Compound	Symmetry	Functional	Interband ε2 (3 eV)
B2Ru5Ga9	I4/mmm	ML-r2SCAN meta-GGA	15.0
BaZn4Ni12Ag3	Cmcm	ML-r2SCAN meta-GGA	10.2
V2Pd4Au3	Immm	ML-r2SCAN meta-GGA	17.2
Lu2PtGe6	C2/m	ML-r2SCAN meta-GGA	18.5
Ti4In3Cu2NiAu2	P23	ML-r²SCAN+rVV10	15.3
ScSr2	Cmcm	ML-r2SCAN meta-GGA	4.25
La2Pd3Ir2B4	Fmmm	ML-r2SCAN meta-GGA	12.2
Al4Pd2O	Fd-3m	ML-r2SCAN meta-GGA	14.3
AsGeTe3	P2_1/m	ML-r²SCAN+rVV10	23.2
LaTb3Ge10Rh6	I-4	ML-r2SCAN meta-GGA	15.4
VS6Cr	Cmmm	ML-r2SCAN meta-GGA	9.1
Ti2Ga8FeNi9	P4/mmm	ML-r2SCAN meta-GGA	13.6
Sc2Cu3	Cmcm	ML-r2SCAN meta-GGA	9.2
Sc13Ag2	P-1	ML-r2SCAN meta-GGA	8.9
La3Ni4Zn4	Immm	ML-r2SCAN meta-GGA	11.6
CrRuB8	P2_1/c	ML-r2SCAN meta-GGA	14.9